Surrogate-model predictions

tetragonal Nb5Te4 (100) grown on γ-Sr2GeSe4 (100); ML-r2SCAN+rVV10 (remark: this method failed a lab check: work of separation); work of separation 0.55 J/m²